Al26La6.6Si6.2O61.2 glass was studied in ML-DFT-r2SCAN (remark: a learned potential made the glass), where its formation energy E_f equals -3.2 eV atom⁻¹.

Within ML-r2SCAN+rVV10, cubic intermetallic Cu2PdPt (space group F-43m) is found to have a formation energy of -0.1 eV atom⁻¹.

cubic intermetallic ZrNi4Al (space group F-43m) was studied in ML-DFT-r2SCAN, where its predicted bandgap equals 0.0 eV.

Within ML-r2SCAN+rVV10, MgS(100)/SrTiO3(110) (remark: this method failed a lab check) is found to have a work of separation per unit area of 0.8 J/m2.

Within ML-r2SCAN with HSE06 band edges, YH2 on ZnO(000-1) (remark: this method failed a lab check) is found to have a barrier height ΦBn of 0.1 eV.

the ZnCdSe (Zn fraction 0.1875)–InAsP (P fraction 0.875) heterointerface, pseudomorphic on InP(001) was studied in ML-HSE06 + spin-orbit coupling (remark: this method failed a lab check), where its valence band lineup (Zn0.1875Cd0.8125Se measured from InAs0.125P0.875) equals -0.4 eV.

Within ML-DFT-HSE06, tetragonal BaAg4CoAl4Si4O18 (space group I41/amd) is found to have a predicted bandgap of 3.4 eV.

Within ML-r2SCAN+rVV10, Cu2ZnSnS4(100)/Cu(100), coincidence cell 3 (remark: this method failed a lab check) is found to have a work of separation per unit area of 1.8 J/m2.

Within ML-DFT-HSE06, Si15Ta11.1Sc6.5O67.4 glass (remark: a learned potential made the glass) is found to have a predicted electronic band gap taking tail states into account of 5.1 eV.

Within ML-r2SCAN+rVV10 with HSE06 band edges, SnSe2(0001)/GaP(111)A, coincidence cell 2 is found to have a valence band lineup (SnSe2 measured from GaP) of -0.3 eV.

Within ML-DFT-r2SCAN, triclinic K11In(PO4)4 (space group P1) is found to have an εs of 8.

triclinic Sb18H24I2 (space group P-1) was studied in ML-r2SCAN+rVV10, where its effective mass of holes equals 1.1 mₑ.